{"compound": "ScCr2VO6", "space_group": "R3", "system": "at 300 K", "method": "ML-r2SCAN+U", "k_L (no isotope scattering) [W/(m·K)]": 19}
{"compound": "VMg2N3", "space_group": "Cmc21", "method": "ML-DFT (r2SCAN)", "average lattice thermal conductivity κ_L at room temperature without isotope scattering (Boltzmann transport equation, r2SCAN) [W/(m·K)]": 36}
{"compound": "Sr24HfGe3O32", "space_group": "P-1", "method": "ML-DFT (r2SCAN)", "average lattice thermal conductivity κ_L at room temperature without isotope scattering (Boltzmann transport equation, r2SCAN) [W/(m·K)]": 2.4}
{"compound": "ZnSiN2 (zinc silicon nitride)", "space_group": "P3m1", "system": "temperature: 300", "method": "ML-DFT (r2SCAN)", "average lattice thermal conductivity κ_L at room temperature without isotope scattering (Boltzmann transport equation, r2SCAN) [W/(m·K)]": 27}